Approximate values from a learned model for real and hypothetical materials:

1. amorphous Si65B20Ba15 oxide: ML-r2SCAN+rVV10 (remark: a learned potential made the glass) density 2.81 g/cm3